Surrogate-model predictions

## α-quartz SiO<sub>2</sub> in P3<sub>2</sub>21, No. 154, substitutional Y on the Si site next to the F interstitial
surrogate HSE06 results
E<sub>bind</sub> for (Y<sub>Si</sub>-F<sub>i</sub>)<sup>+1</sup> formed from Y<sub>Si</sub><sup>0</sup> + F<sub>i</sub><sup>+1</sup> (positive if bound): 1.87 eV

## β-Ga<sub>2</sub>O<sub>3</sub>, interstitial Ni diffusion, net charge 0
ML-estimated r2SCAN results
migration barrier: 0.37 eV

## α-Al<sub>2</sub>O<sub>3</sub> in R-3c, No. 167, substitutional Fe on the Al site next to substitutional Li on the Al site
estimated HSE06 results
remark: shallow levels aren't counted
(0/-1) charge transition level above the VBM: 1.5 eV

## rhombohedral LaAlO<sub>3</sub>, substitutional Sn on the Al site next to substitutional W on the La site
ML-HSE06 results
E<sub>bind</sub> for (Sn<sub>Al</sub>-W<sub>La</sub>)<sup>+2</sup> formed from Sn<sub>Al</sub><sup>+1</sup> + W<sub>La</sub><sup>+1</sup> (positive if bound): 0.12 eV

## monoclinic HfO<sub>2</sub>, substitutional Nb on the Hf site next to substitutional Ta on the Hf site
estimated HSE06 results
E<sub>bind</sub> for (Nb<sub>Hf</sub>-Ta<sub>Hf</sub>)<sup>+2</sup> formed from Nb<sub>Hf</sub><sup>+1</sup> + Ta<sub>Hf</sub><sup>+1</sup> (positive if bound): -0.15 eV

## cubic BAs, antisite As on the B sublattice next to a B vacancy defect
ML-estimated HSE06 results
E<sub>bind</sub> for (As<sub>B</sub>-Vac<sub>B</sub>)<sup>-1</sup> formed from As<sub>B</sub><sup>+1</sup> + Vac<sub>B</sub><sup>-2</sup> (positive if bound): 2.21 eV

## bixbyite In<sub>2</sub>O<sub>3</sub>, substitutional Mo on the In site next to the H interstitial
ML-HSE06 results
E<sub>bind</sub> for (Mo<sub>In</sub>-H<sub>i</sub>)<sup>+1</sup> formed from Mo<sub>In</sub><sup>+1</sup> + H<sub>i</sub><sup>+1</sup> + e⁻ (positive if bound): -0.28 eV

## m-ZrO<sub>2</sub>, substitutional Al on the Zr site next to substitutional Ta on the Zr site
ML-predicted HSE06 results
remark: shallow levels aren't counted
(+1/0) charge transition level above the VBM: 0.71 eV

## wurtzite AlN in P63mc, La on Al's site next to O on N's site
ML-estimated HSE06 results
E<sub>bind</sub> for (La<sub>Al</sub>-O<sub>N</sub>)<sup>-1</sup> formed from La<sub>Al</sub><sup>0</sup> + O<sub>N</sub><sup>-1</sup> (positive if bound): 1.22 eV

## 4H-SiC, substitutional Br on the C site next to substitutional Zr on the C site
ML-predicted HSE06 results
E<sub>bind</sub> for (Br<sub>C</sub>-Zr<sub>C</sub>)<sup>-1</sup> formed from Br<sub>C</sub><sup>-1</sup> + Zr<sub>C</sub><sup>0</sup> (positive if bound): 0.51 eV

## wurtzite GaN, Ga-vacancy-assisted migration of Ga-site W, triply negative
ML-r2SCAN results
migration barrier: 2.62 eV

## sphalerite ZnSe, substitutional Al on the Zn site next to substitutional La on the Zn site
ML-predicted HSE06 results
E<sub>bind</sub> for Fermi energy at the conduction band edge (positive if bound): -0.23 eV

## zinc blende GaAs in F-43m, No. 216, substitutional C on the As site next to substitutional Na on the Ga site
ML-estimated HSE06 results
E<sub>bind</sub> for (C<sub>As</sub>-Na<sub>Ga</sub>)<sup>-2</sup> formed from C<sub>As</sub><sup>-1</sup> + Na<sub>Ga</sub><sup>-1</sup> (positive if bound): 0.09 eV

## C in Fd-3m, As migration by the interstitial mechanism, diamond-cubic, charge -1
ML-predicted r2SCAN results
migration barrier: 5.17 eV

## zinc-blende ZnS in F-43m, interstitial Na next to interstitial vanadium (V, which isn't a vacancy)
estimated HSE06 results
E<sub>bind</sub> for neutral defects (positive if bound): 0.93 eV

## garnet Y<sub>3</sub>Al<sub>5</sub>O<sub>12</sub>, interstitial W diffusion, net charge 0
ML-predicted r2SCAN results
migration barrier: 1.26 eV